Estimated by a model fitted to DFT

{"compound": "Fm-3m Cu (111)/Fm-3m Al (111) junction", "method": "ML-r2SCAN+rVV10", "separation work [J/m2]": 3}
{"compound": "Fm-3m K2PtCl6 (100)/Pnma BaBr2 (100) junction", "method": "ML-r2SCAN+rVV10", "separation work [J/m2]": 0.3}
{"compound": "R-3c Ni3C (01-12)/Fm-3m Al (111) junction", "method": "ML-r2SCAN+rVV10", "separation work [J/m2]": 4.3}
{"compound": "R-3 SbI3 (0001)/P3_121 BeF2 (10-11) junction", "method": "ML-r2SCAN+rVV10", "separation work [J/m2]": 0.2}
{"compound": "Ce(001) on HfSi2(111) (C49 structure)", "method": "ML-r2SCAN+rVV10", "remark": "this method has passed no lab check, and failed one on pairs that react", "ideal work of separation (W_sep) [J/m2]": 3}
{"compound": "Pm-3m PrHg (110)/Pm-3m MgAu (111) junction", "method": "ML-r2SCAN+rVV10", "separation work [J/m2]": 1.9}
{"compound": "P6_3/mmc WB2 (0001)/F-43m GaAs (111)B junction", "method": "ML-r2SCAN+rVV10", "remark": "this method failed a lab check: work of separation", "separation work [J/m2]": 3.5}
{"compound": "Fm-3m YP (100)/P-6m2 MoC (10-10) junction", "method": "ML-r2SCAN+rVV10", "separation work [J/m2]": 2}
{"compound": "P6/mmm HfB2 (0001)/F-43m GaAs (111)B junction", "method": "ML-r2SCAN+rVV10", "remark": "this method failed a lab check: work of separation", "separation work [J/m2]": 3.7}
{"compound": "I4/mmm Y2BiO2 (001)/I4/m Zr5Te4 (110) junction", "method": "ML-r2SCAN+rVV10", "separation work [J/m2]": 1.4}
{"compound": "Pm-3m CoAl (110)/Pnma CaZrO3 (010) junction", "method": "ML-r2SCAN+rVV10", "remark": "this method failed a lab check: work of separation", "separation work [J/m2]": 1.4}
{"compound": "Fm-3m Co2FeAl (110)/I4/m Nb5Se4 (100) junction", "method": "ML-r2SCAN+rVV10", "separation work [J/m2]": 1.4}
{"compound": "Pbam Ru5Si3 (110)/Pm-3m TmIn3 (110) junction", "method": "ML-r2SCAN+rVV10", "separation work [J/m2]": 3.1}
{"compound": "P6/mmm LaCu2 (0001)/Cmcm CrB (010) junction", "method": "ML-r2SCAN+rVV10", "separation work [J/m2]": 3.8}
{"compound": "Fm-3m CoSi2 (111)/Pm-3m ScRh3 (111) junction", "method": "ML-r2SCAN+rVV10", "separation work [J/m2]": 4.3}
{"compound": "P6_3/mmc Tm (10-10)/I4/mmm Ba2ZrS4 (001) junction", "method": "ML-r2SCAN+rVV10", "remark": "this method failed a lab check: work of separation", "separation work [J/m2]": 1.3}